These calculated values have been blurred a little, so none is exact.

Approximate HSE06 with spin–orbit coupling puts the ΔEc (AlP0.125Sb0.875 relative to InAs0.1875P0.6875Sb0.125) for InAs0.1875P0.6875Sb0.125/AlP0.125Sb0.875 on InAs0.8125P0.1875(001) at about 0.9 eV.
Our approximate r²SCAN+rVV10 with HSE06 band edges estimate of the ΔEc (Cu3NbSe4 relative to SrBi2Ta2O9) for P-43m Cu3NbSe4(100) on Cmc21 SrBi2Ta2O9(100) is about 1.19 eV.
For Mn interstitial migration in rhombohedral lithium metatantalate (R3c, 2+ charge state, unpaired electrons: 5), the 3D migration energy barrier Em at the approximate r2SCAN meta-GGA level of theory is about 2.86 eV.
Going by approximate HSE06 hybrid DFT, the migration barrier along [1 0 1] for vanadium interstitial migration in monoclinic zirconium(IV) oxide (P21/c, 5+ charge state) should be about 2.21 eV.
